Properties predicted by machine learning for possibly hypothetical materials (not simulated directly).

crystal; symmetry; case; method; remark; result
iridium; Fm-3m, no. 225; gallium dissolved at low concentration; ML-DFT (r2SCAN); -; heat of solution from its element -0.46 eV
LiMgRhSn; F-43m, no. 216; -; ML-r2SCAN+rVV10; -; formation energy -0.53 eV per atom
SmS2O2; P4/mbm, no. 127; -; ML-DFT (r2SCAN); -; phonon-limited resistivity at 300 K 45.2 μΩ cm
stack with a mixed oxide of zirconium (75%) and gallium (25%) between amorphous SiO2 and amorphous HfO2; -; -; ML-DFT (r2SCAN); "a learned potential made the glass; this method failed a lab check; the HfO2 is largely crystalline"; threshold shift -0.048 V